Estimates, from a fitted model

Columns: ML-estimated incompressibility [GPa]; ML-estimated polycrystalline Young's modulus [GPa]; ML-estimated shear modulus [GPa]; ML-estimated highest Raman-active frequency [cm⁻¹]
CNiS3 (R-3c), 43.3, 67, 27, 1145
CdBi2Se4 (Pnma, No. 62), 43.5, 44.3, 17, 181
SnGa2P3, 73, 111, 45, 366
K2CrN5O15, 20.9, 25.6, 10, 1535
Yb4As6O21, 101, 137, 51, 933
YbBaGe4P7, 62, 94, 37, 413
MoAg6LuO13, 88, 88, 33, 752
Al2Co3Si3, 172, 242, 90, 401
Cr2SiN, 195, 305, 120, 621
Al3NdS6, 59, 76, 30, 490
AgSTe2, 32.1, 31.1, 12, 294
cobaltic chloride (CoCl3), 23.1, 35.1, 14, 382
TiTe3Ba4Fe2S5, 42.8, 56, 22, 391
MgB, 94, 158, 66, 762
Na0.05Ti0.95O2, 177, 198, 73, 854
Rb8CoB2S8, 20.5, 23.1, 9, 843
IrSmSi2, 146, 156, 59, 396
Dy0.992La0.008As0.994I0.006O4, 139, 149, 58, 891
Y6O5, 130, 183, 72, 441
F2, 4.01, 8.9, 3.5, 1108
LaPPtO5, 117, 117, 44, 1061
ReYbZn2O6, 153, 146, 52, 776
Be0.1Zn0.9Te, 53, 64, 25, 383
Pd8Cu5, 173, 137, 48, 227